These calculated values have been blurred a little, so none is exact

wurtzite GaN [P63mc], 1NN complex of Ca on the Ga sublattice with substitutional Sc on the Ga site by approximate HSE06 → binding energy (positive if they attract) (Ca_Ga(0) + Sc_Ga(0) → Ca_Ga–Sc_Ga(0)) -0.4 eV